Rough figures, taken from calculations and perturbed at random

At the approximate r2SCAN level, Cu migration by the interstitial mechanism in TiO2 in I41/amd (anatase, charge +2, unpaired electrons: 1) shows a 3D migration energy barrier E_m of 0.61 eV.

According to approximate r2SCAN, Pd migration by the vacancy mechanism in W in Im-3m (bcc, on W's site, paired with a vacancy of W) has a 3D migration energy barrier E_m of 1.68 eV.

At the approximate r2SCAN level, diffusion of interstitial Li in Si (q=+1) shows a 3D migration energy barrier E_m of 0.76 eV.

According to approximate r2SCAN, diffusion of interstitial Cr in SiO₂ in P3₂21 (α-quartz, q=0, unpaired electrons: 4) has a migration barrier height along [0 0 1] of 1.03 eV.

At the approximate HSE06 level, diffusion of interstitial F in SiGe in F4̄3m (ordered zinc-blende, q=+1) (remark: At the lowest form or the saddle a carrier is only weakly bound, and spreads over much of the supercell) shows a 3D migration energy barrier E_m of 1.17 eV.

At the approximate HSE06 level, diffusion of interstitial Mo in Ga₂O₃ in C2/m (β-phase, q=+2, unpaired electrons: 2) (remark: In r2SCAN a form with the displaced host atom further from the guest, or the host further rearranged, lies up to 0.3 eV below the lowest compact form) shows a migration barrier height along [0 1 0] of 1.16 eV.

At the approximate r2SCAN level, diffusion of interstitial Na in HfSiO₄ in I4₁/amd (zircon-type, q=+1) shows a migration barrier height along [0 0 1] of 0.11 eV.

According to approximate r2SCAN, Mn migration by the interstitial mechanism in SrTiO3 in I4/mcm (tetragonal, charge +3, unpaired electrons: 4) has a 3D migration energy barrier E_m of 1.49 eV.

According to approximate r2SCAN, diffusion of interstitial Mg in ZnO (q=+2) has an E_m in the (0 0 1) plane of 0.54 eV.

At the approximate r2SCAN level, Te migration by the vacancy mechanism in SiC in F-43m (3C, on Si's site, paired with a vacancy of Si, charge +1, unpaired electrons: 1) shows a 3D migration energy barrier E_m of 6.03 eV.

At the approximate r2SCAN level, diffusion of interstitial C in BN in F4̄3m (zinc-blende, q=+2) shows a 3D migration energy barrier E_m of 1.42 eV.

According to approximate r2SCAN, V(Ta)-mediated Mo(Ta) diffusion in TaC in Fm3̄m (rock-salt) (remark: The lowest form has the vacancy as far from the guest as the definition allows, so they may repel, and be kept together only by the definition) has a 3D migration energy barrier E_m of 4.94 eV.

According to approximate r2SCAN, diffusion of interstitial Ag in ZrO₂ in P2₁/c (monoclinic, q=+2, unpaired electrons: 1) has a 3D migration energy barrier E_m of 2.44 eV.

At the approximate r2SCAN level, diffusion of interstitial Zn in Al₅Y₃O₁₂ in Ia3̄d (garnet, q=+2) shows a 3D migration energy barrier E_m of 1.1 eV.

According to approximate r2SCAN, diffusion of interstitial Ru in ZnSe (q=+2) (remark: The program warned of excitonic_instability at the lowest form or on the highest hop, so an electronic state may not be the lowest; At the highest saddle the closed shell isn't the lowest electronic state; If the spin changes on the way, to 2 unpaired electrons, the barrier in r2SCAN in the smaller cell could be as low as 1.50 eV; If the spin changes on the way, to 4 unpaired electrons, the barrier in r2SCAN could be as low as 1.34 eV) has a 3D migration energy barrier E_m of 1.92 eV.

At the approximate r2SCAN level, diffusion of interstitial B in GaP (q=+1) shows a 3D migration energy barrier E_m of 0.74 eV.

At the approximate r2SCAN level, V(O)-mediated S(O) diffusion in HfO₂ in P2₁/c (monoclinic, q=+2) shows an E_m in the (1 0 0) plane of 2.6 eV.

According to approximate r2SCAN, diffusion of interstitial Mo in CdTe (q=+1, unpaired electrons: 5) has a 3D migration energy barrier E_m of 0.27 eV.

At the approximate r2SCAN level, N migration by the interstitial mechanism in GaAs in F-43m (zinc-blende, charge -1) shows a 3D migration energy barrier E_m of 1.8 eV.

At the approximate r2SCAN level, V(Ta)-mediated Sn(Ta) diffusion in TaN in P6̄m2 (WC-type) shows a barrier to migration along, but not necessarily only along, [0 0 1] of 4.37 eV.

At the approximate r2SCAN level, V(Ti)-mediated Cu(Ti) diffusion in Ti in P6₃/mmc (hcp) shows an E_m in the (0 0 1) plane of 1.05 eV.

At the approximate HSE06 level, diffusion of interstitial K in GaInAs₂ in P4̄m2 (ordered zinc-blende, q=+1) shows a 3D migration energy barrier E_m of 1.15 eV.

According to approximate r2SCAN, Ta migration by the vacancy mechanism in Co in P63/mmc (hcp, on Co's site, paired with a vacancy of Co) has a 3D migration energy barrier E_m of 0.71 eV.

According to approximate r2SCAN, V(Sn)-mediated In(Sn) diffusion in SnO₂ in P4₂/mnm (rutile, q=-5) (remark: r2SCAN's barrier changed by -0.46 eV from the smaller supercell to the larger, so it may not be converged in the cell's size; The guest and the vacancy have formal charges of one sign, so they may repel, and be kept together only by the definition) has a 3D migration energy barrier E_m of 2.16 eV.